Calculated results with some random noise added

Task: estimate the approximate r2SCAN result for Y migration by the vacancy mechanism in HfO2 [Pca21] (polar orthorhombic, on Hf's site, paired with a vacancy of Hf, charge -5) (remark: The r2SCAN search in the smaller supercell gave a path whose top lies 0.7 eV above this path's highest saddle in that same cell; The guest and the vacancy have formal charges of one sign, so they may repel, and be kept together only by the definition).
Answer: migration barrier (along [0 0 1]) 1.99 eV